Estimated by a model fitted to DFT

* Sr (111)/RuO2 (100) (rutile type): estimated r2SCAN+rVV10 (remark: this method has passed no lab check, and failed one on pairs that react) ideal work of separation 3.24 J/m²
* cubic TbHg (100) with a tetragonal Ta2B (001) overlayer: estimated r2SCAN+rVV10 ideal work of separation 3.52 J/m²
* I-42d CuBSe2(101) on F-43m BN(110): estimated r2SCAN+rVV10 ideal work of separation 0.61 J/m²
* orthorhombic Pd7Se4 (100) with a fcc Co (100) overlayer: estimated r2SCAN+rVV10 ideal work of separation 2.73 J/m²